Machine-learning estimates, not calculations

ML-estimated r2SCAN+rVV10 run on MnPd(110)/CoGe(001) junction finished: work of separation = 3.43 J/m²
ML-estimated r2SCAN+rVV10 run on Cu(111)/ZnO(112̄0) junction (remark: this method failed a lab check: work of separation) finished: work of separation = 1.43 J/m²
ML-estimated r2SCAN+rVV10 run on Sn(110)/Na₃OCl(110) junction (remark: this method failed a lab check: work of separation) finished: work of separation = 0.63 J/m²
ML-estimated r2SCAN+rVV10 run on Mo₂C(101)/ThN(111) junction finished: work of separation = 3.79 J/m²
ML-estimated r2SCAN+rVV10 run on P6/mmm ThNi2(10-11) on Fd-3m Ge(111) (remark: this method failed a lab check: work of separation) finished: work of separation = 2.44 J/m²
ML-estimated r2SCAN+rVV10 run on Fm-3m Rh2P(110) on Pnma LaRhO3(100) (remark: this method failed a lab check: work of separation) finished: work of separation = 2.14 J/m²
ML-estimated r2SCAN+rVV10 run on CoPt(101)/IrO₂(101) junction finished: work of separation = 3.11 J/m²
ML-estimated r2SCAN+rVV10 run on PdHg(101)/MoN(101̄1) junction finished: work of separation = 2.29 J/m²
ML-estimated r2SCAN+rVV10 run on FePt(001)/HoTl(100) junction finished: work of separation = 4.1 J/m²
ML-estimated r2SCAN+rVV10 run on Ag(111)–MgB₂(101̄1) interface (remark: this method has passed no lab check, and failed one on pairs that react) finished: work of separation = 1.9 J/m²
ML-estimated r2SCAN+rVV10 run on BeTe(111)B/RbTmS₂(0001) junction finished: work of separation = 0.52 J/m²
ML-estimated r2SCAN+rVV10 run on Ta(110)–PbWO₄(101) interface (remark: this method failed a lab check: a work of adhesion's change between two substrates) finished: work of separation = 1.15 J/m²
ML-estimated r2SCAN+rVV10 run on Co₂B(110)/PrBr₃(112̄0) junction (remark: this method failed a lab check: work of separation) finished: work of separation = 0.85 J/m²
ML-estimated r2SCAN+rVV10 run on Pm-3m NbRh3(100) on Ima2 Ba2In2O5(100) (remark: this method failed a lab check: work of separation) finished: work of separation = 2.66 J/m²
ML-estimated r2SCAN+rVV10 run on Ir₂Si(010)/Cr₃C(011) junction finished: work of separation = 5.21 J/m²
ML-estimated r2SCAN+rVV10 run on Tl(0001)–MoB₂(101̄4) interface (remark: this method has passed no lab check, and failed one on pairs that react) finished: work of separation = 1.58 J/m²